Output of a DFT surrogate for real and hypothetical materials:

According to ML-r2SCAN with HSE06 band edges, a Hf_Zr center in ZrW2O8 in P2_13 (in the growth environment that most promotes this defect) (remark: further charges may be stable) has a formation energy with Fermi level in mid gap of -0.1 eV. According to ML-HSE06 with spin–orbit coupling, In0.1875Al0.625Ga0.1875As/AlP0.4375Sb0.5625 on InP(001) (remark: this method failed a lab check) has a hole barrier from the first layer into the second of -0.2 eV.